Machine-learning estimates for real and hypothetical materials

orthorhombic Au2ZrCu (space group #71) was studied in ML-r2SCAN, where its reflectance at 650 nm equals 55.5 %.